Values estimated by a neural network for known or invented materials (not first-principles results):

[ML-r2SCAN meta-GGA] Pu1 Ru1 Ti1 V1 (#99): plasma frequency = 2.6 eV
[ML-r2SCAN meta-GGA] Ru3 Y2 Zr1 (#69): plasma frequency = 3.9 eV
[ML-r2SCAN meta-GGA] Ir6 Mn1 Ti5 (#71): plasma frequency = 3.1 eV
[ML-r2SCAN meta-GGA] B7 Co6 Ho3 Ni7 Zn1 (#65): plasma frequency = 2.6 eV
[ML-r2SCAN meta-GGA] Zn3RhAl3Sn2 (P-62m): plasma frequency = 5.7 eV
[ML-r2SCAN meta-GGA] Ge3 Hf3 Ni1 Sn2 (#189): plasma frequency = 3.6 eV
[ML-r2SCAN meta-GGA] AlLaAgSi3 (Fmmm): plasma frequency = 3.9 eV
[ML-r2SCAN meta-GGA] C3 Mn6 Re1 Zn2 (#11): plasma frequency = 1.9 eV
[ML-r2SCAN meta-GGA] Ag3 In1 Sc2 (#123): plasma frequency = 4.3 eV
[ML-r2SCAN meta-GGA] Cu1 Ir3 Zn4 (#139): plasma frequency = 5.6 eV
[ML-r2SCAN+rVV10] B1 Ni1 Sb2 (#14): plasma frequency = 3.4 eV
[ML-r2SCAN meta-GGA] Ag2 Ir1 Ti3 (#166): plasma frequency = 2.8 eV